Q: What does ML-DFT (r2SCAN) give for Ge1 Sc7 (Pm-3, no. 200)?
A: The unscreened plasma energy of free electrons is 1.7 eV.

Task: estimate the ML-DFT (r2SCAN) result for Cr1 Ga4 Ir5 (P4/mmm, no. 123).
Answer: unscreened plasma energy of free electrons 3.5 eV